Values estimated by a neural network:

Within ML-r2SCAN+rVV10, monoclinic In13Sb6Ir2Rh (P21/m) is found to have a reflectance (650 nm) of 58 %. Within ML-DFT-r2SCAN, triclinic Ca8Y2Mg2Ag5Ru4 (P1) is found to have a reflectance (650 nm) of 59 %. Within ML-DFT-r2SCAN, Al7Zn8Ga9Pt3 (P2/m) is found to have a reflectance (650 nm) of 69 %. Within ML-DFT-r2SCAN, cubic Zn4Si7Sb6 (Im-3m) is found to have a reflectance (650 nm) of 57 %. Within ML-DFT-r2SCAN, Hf2V9Ni2Sn4 (R3m) is found to have a reflectance (650 nm) of 54 %. Within ML-DFT-r2SCAN, orthorhombic Y2Pt4Au5 (Fmmm) is found to have a reflectance (650 nm) of 59 %. Y3NiPd (R3) was studied in ML-DFT-r2SCAN, where its reflectance (650 nm) equals 56 %. Within ML-DFT-r2SCAN, orthorhombic Ru2AuSi (Cmcm) is found to have a reflectance (650 nm) of 57 %. Within ML-DFT-r2SCAN, hexagonal La2RuPd3 (P63/mmc) is found to have a reflectance (650 nm) of 57 %. Within ML-DFT-r2SCAN, orthorhombic Zr3Zn2Al (Cmmm) is found to have a reflectance (650 nm) of 55 %. monoclinic Ba2PdCu (P21/m) was studied in ML-DFT-r2SCAN, where its reflectance (650 nm) equals 47 %. MoTe3 (P21/m) was studied in ML-r2SCAN+rVV10, where its reflectance (650 nm) equals 44 %. Within ML-DFT-r2SCAN, monoclinic NiRu2Ir3 (P21/m) is found to have a reflectance (650 nm) of 77 %. Within ML-DFT-r2SCAN, orthorhombic HfTi2GaAu14 (Amm2) is found to have a reflectance (650 nm) of 58 %. rhombohedral ScPd3 (R-3m) was studied in ML-DFT-r2SCAN, where its reflectance (650 nm) equals 53 %. V3GeN2 (P63/mmc) was studied in ML-DFT-r2SCAN, where its reflectance (650 nm) equals 63 %.